crystal	space group	functional	bulk modulus B [GPa]
CoAsS	P2₁3, #198	ML-r²SCAN+rVV10	152